Task: estimate the ML-r2SCAN with HSE06 band edges result for HfZn2 on 4H-SiC(0001) (remark: this method failed a lab check).
Answer: electron barrier 0.99 eV

Q: What does ML-r2SCAN with HSE06 band edges give for a TaPt3/ZnSe(110) Schottky contact (remark: this method failed a lab check)?
A: The electron barrier is 1.00 eV.

Q: What does ML-r2SCAN with HSE06 band edges give for a TaV2/Si(111) Schottky contact, with Sb segregated at the interface (remark: this method failed a lab check)?
A: The electron barrier is 0.36 eV.

Q: What does ML-r2SCAN with HSE06 band edges give for a CuAl2/Ge(001) Schottky contact (remark: this method failed a lab check)?
A: The electron barrier is 0.57 eV.

Q: What does ML-r2SCAN with HSE06 band edges give for a Hf3Si2/AlGaN2(10-10) Schottky contact (remark: this method failed a lab check)?
A: The electron barrier is 1.40 eV.

Q: What does ML-r2SCAN with HSE06 band edges give for VCoSi on AlGaN2(000-1) (remark: this method failed a lab check)?
A: The electron barrier is 1.89 eV.

Q: What does ML-r2SCAN with HSE06 band edges give for Mg5Ga2 on GaN(0001) (remark: this method failed a lab check)?
A: The electron barrier is 0.93 eV.

Q: What does ML-r2SCAN with HSE06 band edges give for an YCu2/H-terminated diamond(001) Schottky contact (remark: this method failed a lab check)?
A: The electron barrier is 3.42 eV.